ML estimates for real and hypothetical materials.

monoclinic BaMg9Ga3 in C2/m, no. 12 by ML-DFT (r2SCAN) → elastic stiffness constant C12 23 GPa
tetragonal CaCu9Si4 in I4/mcm, no. 140 by ML-DFT (r2SCAN) → absorptive part ε_2 of the interband dielectric function averaged from 800 to 2500 nm 39.6
tetragonal GaRhIrGe in I-4m2, no. 119 by ML-DFT (r2SCAN) → K 217 GPa
SrZn2CrN4 in I-42m by ML-DFT (r2SCAN) → energy separation to the next conduction band 0.67 eV